Machine-learning estimates for known or invented materials (not simulated directly):

## RbNaGa2Cl8 (space group R-3)
ML-r2SCAN+rVV10 results
distance to the next conduction band: 0.80 eV

## Al4 As1 Sb3 (space group P$\bar{4}$3m)
ML-r2SCAN+rVV10 and r2SCAN results
largest longitudinal e: 0.11 C/m²

## MnC6O2N6H8 (space group #12)
ML-r2SCAN+U results
lead of parallel spins over the best other order: -2 meV per magnetic atom

## Cd2 O3 Zn1 (space group Cmc2$_{1}$), substitutional C on the O site, under the most favorable growth conditions for the defect
ML-r2SCAN with HSE06 band edges results
remark: further charges may be stable
formation energy with Fermi level at valence band top (charge +2): 2.03 eV

## spinel Ti$_{3}$N$_{4}$
ML-r2SCAN results
vibrational free energy (100 K): 74.0 meV/atom

## RbK2TlBr4 (space group P2/m)
ML-r2SCAN + SOC results
conduction spin splitting: 0.0 meV

## F5 Li3 Rb2 (space group Ibam)
ML-HSE06 results
predicted least direct gap: 8.65 eV

## Ag7 Nb8 O24 (space group Pm)
ML-r2SCAN results
states at Fermi level: 0.189 per eV per atom

## Cu7 Ga2 Sc1 (space group C2/m)
ML-r2SCAN results
permittivity at 633 nm (ε2): 17.0

## Ag3 Sc1 Y4 (space group Pmmm)
ML-r2SCAN results
plasmonic quality −ε1/ε2 at 633 nm: 0.38

## Cr3 Ga6 Ni3 Sc8 Sm4 (space group P3m1)
ML-r2SCAN results
resistivity times mean free path: 59.5 ×10⁻¹⁶ Ω m²

## R32 Ni3Se2(10-11) on Fd-3m Ge(100)
ML-r2SCAN+rVV10 results
interface dipole: 0.02 eV